1. MgNi4Zn6 (space group I-42m): ML-r2SCAN atomisation energy per atom including spin-orbit effects 2.76 eV/atom
2. Lu3RhIr2Ge3 (space group P-62m): ML-r2SCAN atomisation energy per atom including spin-orbit effects 5.67 eV/atom